KGaCr2O8 (space group C2/m, monoclinic) by ML-r²SCAN → static dielectric constant ε0 7.5